Machine-learning estimates, not calculations

β-Ga2O3 (space group C2/m), P_O-Sr_Ga complex | surrogate HSE06 (remark: shallow levels aren't counted) | -1/-2 charge-state transition energy above the VBM: 3.3 eV
wurtzite AlN, Ge occupying one Al site and interstitial Ni on neighbouring sites | estimated HSE06 (remark: shallow levels aren't counted) | thermodynamic charge transition level (+2/+1) from the valence band: 1.79 eV
rutile GeO2 (space group P42/mnm), I at a site normally held by O adjacent to substitutional Na on the Ge site | ML-predicted HSE06 (remark: shallow levels aren't counted) | ε(+3/+2) − E_V: 0.7 eV
monoclinic HfO2, nearest-neighbor pair of titanium substituting for hafnium and iron in place of one hafnium atom | estimated HSE06 (remark: shallow levels aren't counted) | ε(-1/-2) − E_V: 3.31 eV
α-quartz SiO2, complex of C substituting for Si and Te on the O sublattice at nearest-neighbour separation | estimated HSE06 (remark: shallow levels aren't counted) | transition level above valence band (+2/+1): 1.48 eV
fluorite CeO2, complex of a vacancy on the Ce site and the O vacancy | ML-estimated HSE06 (remark: shallow levels aren't counted) | transition level for 0/-2 relative to the VBM: 1.3 eV
MgO (space group Fm-3m), interstitial sodium beside interstitial iron | ML-HSE06 (remark: shallow levels aren't counted) | +1/0 level relative to the VBM: 6.4 eV
monoclinic ZrO2, W on Zr's site next to interstitial Na | ML-HSE06 (remark: shallow levels aren't counted) | transition level above valence band (+1/0): 4.51 eV